Estimates for ideal, clean interfaces

| formula | functional | remark | work of separation [J/m²] |
|---|---|---|---|
| Mo(110) on KTaO3(110) (cubic perovskite structure) | ML-r2SCAN+rVV10 | this method failed a lab check: a work of adhesion's change between two substrates | 1.59 |
| ZrSi$_2$(010) [Cmcm]/TiSi$_2$(001) [Cmcm] | ML-r2SCAN+rVV10 | - | 2.78 |
| R-3m LiPb(10-11) on I4/mmm La2O2Te(103) | ML-r2SCAN+rVV10 | this method failed a lab check: work of separation | 0.86 |
| Al(110) [Fm$\bar{3}$m]/SiO$_2$(100) [P4$_1$2$_1$2] | ML-r2SCAN+rVV10 | this method failed a lab check: work of separation | 2.52 |
| VB(010) [Cmcm]/SrGa$_4$(112) [I4/mmm] | ML-r2SCAN+rVV10 | - | 3.25 |
| ScRh$_3$(100) [Pm$\bar{3}$m]/CaS(100) [Fm$\bar{3}$m] | ML-r2SCAN+rVV10 | this method failed a lab check: work of separation | 1.86 |
| HfS$_2$(0001) [P$\bar{3}$m1]/InSiTe$_3$(0001) [P$\bar{3}$1m] | ML-r2SCAN+rVV10 | - | 0.26 |
| Ba$_3$V$_2$O$_8$(0001) [R$\bar{3}$m]/TiS$_2$(0001) [P$\bar{3}$m1] | ML-r2SCAN+rVV10 | - | 0.34 |
| SrHfO$_3$(101) [Pnma]/TiCoSb(100) [F$\bar{4}$3m] | ML-r2SCAN+rVV10 | - | 1.59 |
| YCu$_5$(10$\bar{1}$0) [P6/mmm]/Ba$_2$OTe(001) [P4/nmm] | ML-r2SCAN+rVV10 | this method failed a lab check: work of separation | 0.88 |
| Ti$_3$SiC$_2$(0001) [P6$_3$/mmc]/BaZnO$_2$(0001) [P3$_1$21] | ML-r2SCAN+rVV10 | this method failed a lab check: work of separation | 2.97 |
| Ce(111) in contact with Ti-terminated CaTiO$_3$(010) | ML-r2SCAN+rVV10 | this method failed a lab check: a work of adhesion's change between two substrates | 2.27 |